# Values estimated by a neural network (not simulated directly)

Crystal, Method, Density (d) [g/cm³]
amorphous Sb23Si22Se55, an ML model of a learned potential, 4.00
amorphous S0.79As0.13Ga0.08, an ML model of a learned potential, 2.51
amorphous yttrium silicon oxynitride (Y0.5Si0.5O1.453N0.198), an ML model of a learned potential, 3.97
amorphous S0.73As0.14Si0.13, an ML model of a learned potential, 2.13
amorphous Al0.76Si0.2Ta0.04O1.64, an ML model of a learned potential, 3.06
amorphous Sr0.44Si0.36Sc0.2O1.46, an ML model of a learned potential, 3.69
amorphous Se0.5As0.41Sn0.09, an ML model of a learned potential, 4.51
amorphous Sb0.54Ge0.24Al0.22, an ML model of a learned potential, 5.09
amorphous Si20As30Ge6Se27S17, an ML model of a learned potential, 3.29
amorphous Mg0.58Y0.25Si0.17O1.29, an ML model of a learned potential, 3.64
amorphous Te0.81Sb0.19, an ML model of a learned potential, 6.07
amorphous Ga0.88Mg0.12O1.44, an ML model of a learned potential, 4.14
amorphous Si0.77Mg0.23O1.77, an ML model of a learned potential, 2.32
amorphous Si0.51Ge0.28Sb0.21, an ML model of a learned potential, 4.50
amorphous Se0.71Si0.2Ga0.09, an ML model of a learned potential, 3.55
amorphous Si65Ta30Y5 oxide, an ML model of a learned potential, 3.80